Crystal & Symmetry & Theory & Remark & Result \\
\hline
InO0.6N0.6 on Ge & - & ML-r2SCAN with hybrid band edges & a learned potential made the glass; this method failed a lab check & electron tunneling barrier -0.7 eV \\
Ge1 In1 Pt5 & P4/mmm & ML-r²SCAN & - & bare plasma frequency ωpl 4.7 eV \\
Cu3Au(111) on HfGeO4(112) (scheelite structure) & - & ML-r2SCAN+rVV10 with HSE06 band edges & - & n-type barrier height 3.1 eV \\
amorphous Al65Si30Mg5 oxide & - & ML-r2SCAN+rVV10 & a learned potential made the glass & formation energy E_f -3.1 eV per atom \\